1. Cu3TiTa3O11 (C2): ML-r2SCAN+U volume per atom 12.0 Å3/atom
2. SrPtAs2 (Cmcm): ML-r²SCAN volume per atom 22.3 Å3/atom
3. Mn8CrNi4O13 (Pmm2): ML-r2SCAN+U volume per atom 10.9 Å3/atom
4. TcCsGa9 (P-1): ML-r2SCAN+U+rVV10 volume per atom 21.1 Å3/atom
5. Ba8Sr3 (C2/m): ML-r²SCAN volume per atom 51.6 Å3/atom
6. SrHg2Cd2O4(OH)F (C2/m): ML-HSE06+D3 volume per atom 14.9 Å3/atom
7. BaZn3SnN4 (I41/a): ML-r²SCAN volume per atom 14.2 Å3/atom
8. TaTi11Mn4Ru8 (R3): ML-r²SCAN volume per atom 14.3 Å3/atom